Machine-learning estimates, not calculations

zircon-type HfSiO4, one In atom in place of a host Si atom directly beside a single Co interstitial by ML-predicted HSE06 (remark: shallow levels aren't counted) → position of the +2/+1 level above the VBM 1.5 eV
α-quartz SiO2, Zn-on-Si substitution paired with an extra Cr atom between lattice sites at nearest-neighbour distance by ML-estimated HSE06 (remark: shallow levels aren't counted) → location of ε(+1/0) above the valence band edge 2.59 eV
corundum (Al2O3), Ni_i interstitial beside Ge on the Al site by ML-estimated HSE06 (remark: shallow levels aren't counted) → thermodynamic charge transition level (+2/+1) from the valence band 3.48 eV
rhombohedral LaAlO3, extra Cl atom between lattice sites as a nearest neighbour of In at a site normally held by La by ML-estimated HSE06 (remark: shallow levels aren't counted) → +1/0 charge-state transition energy above the VBM 2.07 eV
silicon, complex of antimony on the silicon site and a chromium atom at an interstitial site by estimated HSE06 (remark: shallow levels aren't counted) → +2/+1 level, VBM-referenced 0.7 eV
diamond, substitutional gallium on the carbon sublattice beside substitutional calcium on the carbon sublattice by ML-predicted HSE06 (remark: shallow levels aren't counted) → 0/-1 charge-state transition energy above the VBM 1.96 eV
bixbyite Y2O3, nearest-neighbour pair of the Co interstitial and B occupying one Y site by ML-estimated HSE06 (remark: shallow levels aren't counted) → ε(-2/-3) referenced to the valence band edge 5.49 eV
hexagonal GeO2, Cu_Ge substitution next to an extra, interstitial N atom by estimated HSE06 (remark: shallow levels aren't counted) → +2/+1 charge-state transition energy above the VBM 0.75 eV